Calculated results with some random noise added

Compound, Symmetry, System, Method, Remark, Result
α-quartz GeO2, P3_121, "Al hopping between interstitial positions, charge state +1", approximate DFT-r2SCAN, -, 3D migration barrier 2.47 eV
rhombohedral LiTaO3, R3c, "Cl hopping between interstitial positions, charge state -1", approximate DFT-r2SCAN, In r2SCAN another form that isn't compact lies up to 0.3 eV below the one that the barrier counts from, 3D migration barrier 0.75 eV
anatase TiO2, I4_1/amd, "vacancy-assisted diffusion of substitutional Ge on Ti sites, charge state -4", approximate DFT-HSE06, The r2SCAN search in 96 sites also met a path whose top is at only about 2.0 eV, E_m in the (1 0 -1) plane 2.2 eV
α-quartz SiO2, P3_221, "He hopping between interstitial positions, charge state 0", approximate DFT-r2SCAN, -, migration energy barrier along the [0 0 1] direction 0.56 eV
hexagonal La2O3, P-3m1, "Si hopping between interstitial positions, charge state 0", approximate DFT-r2SCAN, -, E_m in the (0 0 1) plane 1.08 eV
AlAs, F-43m, "Be migration by the vacancy mechanism, zinc-blende, on Al's site, paired with a vacancy of Al, charge -4", approximate DFT-r2SCAN, "The guest and the vacancy have formal charges of one sign, so they may repel, and be kept together only by the definition", 3D migration barrier 1.76 eV
fcc Al, Fm-3m, vacancy-assisted diffusion of substitutional Mo on Al sites, approximate DFT-r2SCAN, -, 3D migration barrier 2.65 eV
zircon-type HfSiO4, I4_1/amd, "Ni hopping between interstitial positions, charge state +2, unpaired electrons: 2", approximate DFT-HSE06, -, migration energy barrier along the [0 0 1] direction 1.06 eV
zinc blende BN, F-43m, "Si hopping between interstitial positions, charge state +2", approximate DFT-r2SCAN, -, 3D migration barrier 4.4 eV
zinc blende GaAs, F-43m, "vacancy-assisted diffusion of substitutional Se on As sites, charge state -2", approximate DFT-r2SCAN, -, 3D migration barrier 3.11 eV
wurtzite BeO, P6_3mc, "Au hopping between interstitial positions, charge state +1", approximate DFT-r2SCAN, -, E_m in the (0 0 1) plane 1.53 eV